Compound & Symmetry & Method & Shear modulus [GPa] \\
\hline
Pr2SiO4(CN2) & P-1, No. 2 & ML-r2SCAN+rVV10 & 45 \\
TaRuAu & I4mm & ML-r²SCAN & 77 \\
Ba3Sr21Al16N32 & P-1 & ML-r²SCAN & 54 \\
Ca3V9GeMo3O32 & Cmc2_1, No. 36 & ML-r2SCAN+U & 42 \\
Gd3ONTe2 & Pnma & ML-r²SCAN & 31 \\
Y2Zr3Sn2N3 & Immm, No. 71 & ML-r²SCAN & 63 \\
Zn8OSe2S5 & P-42m, No. 111 & ML-r²SCAN & 34 \\
TaCo5Zn4 & Amm2, No. 38 & ML-r²SCAN & 68 \\
Th2CoPd2 & Cm, No. 8 & ML-r²SCAN & 27 \\
VZnGa2 & I-4m2, No. 119 & ML-r²SCAN & 81 \\
VSnSi2O6 & P-31c & ML-r2SCAN+rVV10 & 45 \\
HgCd3O2F4 & Ibca, No. 73 & ML-r²SCAN & 24 \\